Q: What does ML-HSE give for a zinc antisite on the selenium site in Zn3BeSe4 (No. 215) (remark: further charges may be stable)?
A: The (+1/0) defect level above the top of the valence band is 1.7 eV.

Q: What does ML-r2SCAN with HSE06 band edges give for silicon substituting for magnesium in Cs4Mg3H10 (No. 64) (remark: further charges may be stable)?
A: The (+1/0) defect level above the top of the valence band is 2.7 eV.

Task: estimate the ML-r2SCAN+rVV10 with HSE06 band edges result for Se on As's site in InAsSe4 (I-4) (remark: further charges may be stable).
Answer: (+1/0) defect level above the top of the valence band 0.8 eV

Task: estimate the ML-DD-RSH-CAM result for cerium substituting for calcium in CaF2 (calcium fluoride) (No. 62) (remark: further charges may be stable).
Answer: (+1/0) defect level above the top of the valence band 9.0 eV

Task: estimate the ML-HSE result for manganese substituting for calcium in Ca4BiPO (No. 107) (remark: further charges may be stable).
Answer: (+1/0) defect level above the top of the valence band 0.0 eV

Q: What does ML-r2SCAN with HSE06 band edges give for copper substituting for zirconium in Pb3ZrTi2O9 (No. 25) (remark: further charges may be stable)?
A: The (+1/0) defect level above the top of the valence band is 0.3 eV.

Q: What does ML-HSE give for bromine substituting for oxygen in ZnSnO3 (zinc metastannate) (No. 161) (remark: further charges may be stable)?
A: The (+1/0) defect level above the top of the valence band is 3.2 eV.

Task: estimate the ML-DD-RSH-CAM result for a phosphorus self-interstitial in ThP2N4 (No. 5) (remark: further charges may be stable).
Answer: (+1/0) defect level above the top of the valence band 2.1 eV

Task: estimate the ML-HSE result for aluminum substituting for carbon in SiC7 (No. 215) (remark: further charges may be stable).
Answer: (+1/0) defect level above the top of the valence band 0.4 eV

Task: estimate the ML-HSE result for a cobalt antisite on the copper site in CuCoO2 (No. 166) (remark: further charges may be stable).
Answer: (+1/0) defect level above the top of the valence band 0.7 eV

Q: What does ML-HSE give for a hydrogen vacancy in CoCa2C3H (No. 127) (remark: further charges may be stable)?
A: The (+1/0) defect level above the top of the valence band is 0.4 eV.

Task: estimate the ML-r2SCAN+rVV10 with HSE06 band edges result for tungsten substituting for beryllium in BeZnSe2 (No. 8) (remark: further charges may be stable).
Answer: (+1/0) defect level above the top of the valence band 1.7 eV